Estimated by a model fitted to DFT

When a Cu_{i}-N_{i} pair in monoclinic hafnium oxide (P21/c, No. 14) is calculated with surrogate HSE06 (remark: shallow levels aren't counted), the transition level (5+/4+) below Ec is 5.16 eV.